formula  symmetry  method  bulk modulus [GPa]
Ca$_{2}$PdGa$_{3}$  Cm, No. 8  ML-r2SCAN meta-GGA  63
Sc2GeIn3  Pmma  ML-r2SCAN meta-GGA  72
Ba$_{4}$BiS$_{2}$  Cmcm, No. 63  ML-GGA-PBEsol  30.5
RhNi2As2  C2/m  ML-r2SCAN meta-GGA  167
Zr7SiMo8O32  I-4  ML-r²SCAN+U  242
Rb$_{2}$Pd$_{3}$S$_{4}$  Fddd, No. 70  ML-r2SCAN meta-GGA  24.5
MgPdBi  Pmc2$_{1}$, No. 26  ML-r²SCAN+rVV10  79
HoBeSi  P2/c, No. 13  ML-r2SCAN meta-GGA  102
ZnDy$_{2}$O$_{4}$  Fd$\bar{3}$m, No. 227  ML-r²SCAN+rVV10  142
Ga$_{2}$Al$_{2}$Cd$_{4}$TeSe$_{3}$  R3m, No. 160  ML-r2SCAN meta-GGA  47.9
HfZrB$_{2}$Pd$_{2}$  R3m, No. 160  ML-r2SCAN meta-GGA  189
Y$_{2}$Ir$_{5}$P$_{2}$  P4/mmm, No. 123  ML-r2SCAN meta-GGA  211
Ba$_{2}$Pt$_{7}$Zn$_{12}$  P$\bar{6}$, No. 174  ML-r2SCAN meta-GGA  103
Zr$_{4}$Ti$_{12}$Mn$_{3}$S$_{26}$  P2/m, No. 10  ML-r²SCAN+rVV10  75
MgZnGaAl$_{2}$  I4mm, No. 107  ML-r2SCAN meta-GGA  72
Ba$_{2}$CuAuN  P2$_{1}$/m, No. 11  ML-r²SCAN+rVV10  43.3
YMg$_{2}$Sc$_{3}$H$_{6}$  Immm, No. 71  ML-r2SCAN meta-GGA  71
ordered Sr$_{0.25}$Ba$_{0.75}$O  R$\bar{3}$m, No. 166  ML-r2SCAN meta-GGA  79
Cs2Mg3S4  P2/c  ML-r2SCAN meta-GGA  27.4
YTl$_{3}$Sb$_{2}$Se$_{3}$S$_{3}$  C2/m, No. 12  ML-r²SCAN+rVV10  39.9
Mn11Al3Si17  P42/mmc  ML-r2SCAN meta-GGA  194
Zr$_{3}$Ti$_{3}$Te$_{5}$Se$_{5}$  P$\bar{1}$, No. 2  ML-r²SCAN+rVV10  37.6
Sr$_{16}$InGe$_{10}$BiN$_{9}$  P2, No. 3  ML-r²SCAN+rVV10  53
VZnRh  P-62m  ML-r2SCAN meta-GGA  177